These calculated values have been blurred a little, so none is exact.

With the approximate r²SCAN functional, the activation barrier for migration along the (2 0 -1) plane (upper bound) for interstitial Pt (Pt_i) diffusion in β-gallium(III) oxide (+2 charge state) works out to about 2.18 eV.
Density functional theory with approximate r²SCAN puts the upper bound on the 3D migration barrier for interstitial Na (Na_i) diffusion in ordered zincblende In0.5Ga0.5As (+1 charge state) at 1.3 eV.
The approximate r²SCAN prediction for the upper bound on the 3D migration barrier of Fe migration by the interstitial mechanism in TiO2 (P42/mnm, rutile, charge +3, unpaired electrons: 3) (remark: The test that the top is a first-order saddle didn't settle; If the spin changes on the way, to 5 unpaired electrons, the barrier in r2SCAN could be as low as 0.20 eV; In HSE06 the form with 5 unpaired electrons is 0.30 eV lower, and its own barrier is 0.24 eV) is 2.1 eV.
Approximate r²SCAN puts the upper bound on the 3D migration barrier for interstitial P (P_i) diffusion in α-quartz silicon dioxide (-1 charge state) at 1.55 eV.
Method: approximate r²SCAN; property: upper bound on the 3D migration barrier; structure: interstitial Zn (Zn_i) diffusion in 4H-silicon carbide (neutral); value: about 1.0 eV.
If approximate r²SCAN is used for Si-vacancy-assisted migration of Si-site Se in 4H-silicon carbide (-2 charge state), the resulting upper bound on the 3D migration barrier is about 6.2 eV.
Property: upper bound on the 3D migration barrier; system: interstitial Ta (Ta_i) diffusion in bulk 2H-tungsten disulphide (neutral, unpaired electrons: 5) (remark: If the spin changes on the way, to 1 unpaired electrons, the barrier in r2SCAN could be as low as 1.19 eV; If the spin changes on the way, to 1 unpaired electrons, the barrier in HSE06 could be as low as 1.63 eV; If the spin changes on the way, to 3 unpaired electrons, the barrier in r2SCAN could be as low as 1.25 eV; If the spin changes on the way, to 3 unpaired electrons, the barrier in HSE06 could be as low as 1.65 eV); approximate r²SCAN value: 3.52 eV.
The approximate r²SCAN prediction for the upper bound on the 3D migration barrier of O-vacancy-assisted migration of O-site C in rutile stannic oxide (neutral, unpaired electrons: 2) (remark: At the lowest form or the saddle a carrier is only weakly bound, and spreads over much of the supercell) is about 2.23 eV.
Next is Al-vacancy-assisted migration of Al-site Ca in θ-aluminum oxide (-4 charge state) (remark: r2SCAN's barrier changed by +0.33 eV from the smaller supercell to the larger, so it may not be converged in the cell's size), where approximate r²SCAN puts the upper bound on the 3D migration barrier at about 3.52 eV.
When Si migration by the interstitial mechanism in YF3 (Pnma, orthorhombic, charge 0) is treated with approximate r²SCAN, the upper bound on the 3D migration barrier is about 0.9 eV.
For S migration by the interstitial mechanism in HfZrO4 (Pc, ordered ferroelectric, charge -2) (remark: In r2SCAN a form with the displaced host atom further from the guest, or the host further rearranged, lies up to 0.2 eV below the lowest compact form), we find the approximate r²SCAN upper bound on the 3D migration barrier to be 2.66 eV.
We consider interstitial Br (Br_i) diffusion in wurtzite beryllia (+1 charge state), for which the approximate r²SCAN upper bound on the 3D migration barrier is 2.54 eV.
Checked the approximate r²SCAN upper bound on the 3D migration barrier for interstitial H (H_i) diffusion in monoclinic zirconium dioxide (+1 charge state) and got about 1.38 eV.
For the upper bound on the 3D migration barrier for interstitial P (P_i) diffusion in zircon-type hafnium orthosilicate (-1 charge state), the approximate r²SCAN value is about 1.29 eV.
The entry for interstitial Sb (Sb_i) diffusion in ordered zincblende In0.5Ga0.5As (+1 charge state) (remark: The search reached its limit of time before it had tried every likely hop, so a lower path is likelier than usual) records the approximate r²SCAN upper bound on the 3D migration barrier as 1.1 eV.
Modelling interstitial S (S_i) diffusion in β-gallium(III) oxide (neutral) with approximate r²SCAN, one finds that the upper bound on the 3D migration barrier is 2.46 eV.
